These calculated values have been blurred a little, so none is exact

[approximate HSE] monoclinic Ga₂O₃, Ti substitutional on Ga complexed with a S substitutional on O: Ec − ε(3+/+) = 3.34 eV
[approximate HSE] monoclinic HfO2 (P21/c), S on O's site next to S on O's site (remark: a level of S_O–S_O may be missing): Ec − ε(2+/0) = 2.72 eV
[approximate HSE] ordered Hf₀.₅Zr₀.₅O₂ (Pc, No. 7), Ta substitutional on Hf complexed with an Al substitutional on Hf, chemically ordered alloy: Ec − ε(0/-) = 1.5 eV